ML-r2SCAN+rVV10 with HSE06 band edges gives Te vacancy in Bi4TeS5 [C2/m] (in the growth that favours it most) (remark: further charges may be stable) a formation energy with Fermi level in mid gap of 0.50 eV. ML-r2SCAN+rVV10 predicts that MgAl2TeSe3 [P1] has a hole mass of 1.37 m_e. ML-r2SCAN+rVV10 predicts that monolayer ZrSe2 on PtTe has a unrelaxed work of separation of 0.30 J/m². ML-r2SCAN+rVV10 gives the cubic beryllium selenide (110)/orthorhombic BiTi<sub>8</sub>O<sub>7</sub>(010) interface (remark: this method failed a lab check) a work of separation of 0.76 J/m². ML-DFT-r2SCAN predicts that Al and Ta on each other's sites in Ta4AlN3 [P63/mmc] (charge: 0) has an energy to exchange two nearby atoms of 1.85 eV. ML-r2SCAN+rVV10 with HSE06 band edges predicts that cubic silicon(111) on a cubic lutetium nitride (100) substrate has a valence offset (film less substrate) of 0.47 eV. ML-DFT-r2SCAN gives PtSi on AlSb(110) an interface energy of 0.30 J/m². ML-HSE06+SOC predicts that the junction between Ga<sub>0.8125</sub>Al<sub>0.1875</sub>P and AlP<sub>0.875</sub>As<sub>0.125</sub>, coherently strained to (001)-oriented GaP (remark: this method failed a lab check) has an electron barrier from the first layer into the second of -0.52 eV. ML-r2SCAN and HSE06 predicts that Tb2EuNiO7 [P-1] has a static permittivity of 18.4. ML-r2SCAN+U+rVV10 gives CoOBr [Pmmn] a hole mass of 0.80 m_e. ML-DFT-r2SCAN predicts that Sr3(PO4)2 [Cmce] has a hole mass of 4.1 m_e. ML-DFT-r2SCAN gives the La-Mg-Pt compound La<sub>3</sub>Mg<sub>4</sub>Pt<sub>4</sub> [Immm] a bulk modulus of 80 GPa. ML-DFT-r2SCAN predicts that Ba<sub>5</sub>Sc<sub>2</sub>BiSb<sub>3</sub>O<sub>16</sub> [R-3] has a bulk modulus of 136 GPa. ML-DFT-r2SCAN gives the Y-Ir-Ga compound Y<sub>3</sub>Ir<sub>3</sub>Ga [Cmcm] a bulk modulus of 128 GPa. ML-r2SCAN+rVV10 predicts that R-3 MnTiO3(0001) on Im-3m W(110) (remark: this method failed a lab check) has a work of separation of 1.86 J/m². ML-DFT-r2SCAN gives Zr7Sc20N25 [R3m] a bulk modulus of 222 GPa. ML-r2SCAN+rVV10 gives the (112) surface of Ba4Si8PdPt7 [P4/nmm] a work function of 3.43 eV. ML-r2SCAN+rVV10 gives the tetragonal BaCu<sub>2</sub>O<sub>2</sub>(100)/cubic lithium iodide (100) interface (remark: this method failed a lab check) a work of separation of 0.73 J/m². ML-r2SCAN+rVV10 with HSE06 band edges gives Fm-3m Co2MnGe(111) on Ia-3 Lu2O3(110) (remark: this method failed a lab check) an electron barrier of 1.80 eV. ML-r2SCAN+rVV10 gives Cs5H7C26SN14O12 [P21/c] a hole mass of 13.5 m_e. ML-PBEsol+U predicts that copper cobalt oxide (CuCo<sub>11</sub>O<sub>16</sub>) [P2/m] has an electronic permittivity of 9.1. ML-r2SCAN+rVV10 predicts that the magnesium fluoride (110)–CuAu(101) interface (remark: this method failed a lab check) has a work of separation of 0.53 J/m². ML-r2SCAN+rVV10 gives a (210) slab of Ca-Mg compound CaMg [Pm-3m] a surface energy of 0.77 J/m2. ML-r2SCAN+U gives FeIn(BO<sub>3</sub>)<sub>2</sub> [R-3] (remark: without LO-TO splitting) a top optical phonon of 1238 cm-1.